ML-DFT (r2SCAN) predicts that Cr3Rh5 [Amm2] has a normalized volume derivative of the magnetic moment, (V/M)(dM/dV) of 1.60.
ML-r2SCAN+U gives MnPd2F8 [C2/c] a normalized volume derivative of the magnetic moment, (V/M)(dM/dV) of 0.03.
ML-DFT (r2SCAN) gives YMn5Ga2SiPt2 [P6_3/mmc] a normalized volume derivative of the magnetic moment, (V/M)(dM/dV) of 0.71.
ML-DFT (r2SCAN) predicts that ordered Zr0.5Ti0.5Ir [F-43m] has a normalized volume derivative of the magnetic moment, (V/M)(dM/dV) of 3.75.
ML-r2SCAN+U gives Fr3Ba4V3Ni9F38 [Imma] a normalized volume derivative of the magnetic moment, (V/M)(dM/dV) of 0.00.
ML-DFT (r2SCAN) gives Na6CuF12 [R-3] a normalized volume derivative of the magnetic moment, (V/M)(dM/dV) of -0.03.
ML-DFT (r2SCAN) predicts that TiCrB4 [R-3m] has a normalized volume derivative of the magnetic moment, (V/M)(dM/dV) of 3.86.
ML-r2SCAN+U gives BaCaMnAlO6 [P2_1/c] a normalized volume derivative of the magnetic moment, (V/M)(dM/dV) of 0.53.
ML-DFT (r2SCAN) predicts that KV2OS2 [P4/mmm] has a normalized volume derivative of the magnetic moment, (V/M)(dM/dV) of 0.36.
ML-DFT (r2SCAN) gives Sr6La3In2Ir3O19 [I4mm] a normalized volume derivative of the magnetic moment, (V/M)(dM/dV) of 0.31.
ML-DFT (r2SCAN) gives CrScAl24 [C2/m] a normalized volume derivative of the magnetic moment, (V/M)(dM/dV) of 3.91.
ML-DFT (r2SCAN) gives CrNi2Zn [P4/mmm] a normalized volume derivative of the magnetic moment, (V/M)(dM/dV) of 1.38.
ML-DFT (r2SCAN) gives Nb6CuSb [Pm-3] a normalized volume derivative of the magnetic moment, (V/M)(dM/dV) of 5.10.
ML-DFT (r2SCAN) predicts that Li2CoSn3Se8 [R-3m] has a normalized volume derivative of the magnetic moment, (V/M)(dM/dV) of 0.43.
ML-DFT (r2SCAN) gives Mn6IrGe2 [P-62m] a normalized volume derivative of the magnetic moment, (V/M)(dM/dV) of 0.64.
ML-r2SCAN+U predicts that BiScCr2O8 [C2/m] has a normalized volume derivative of the magnetic moment, (V/M)(dM/dV) of 0.43.